Machine-learning estimates, not calculations

## Pm-3m RbAu(110) on I4/mmm K2MgH4(001)
surrogate r2SCAN+rVV10 results
work per unit area to separate the interface into two free surfaces: 0.33 J/m²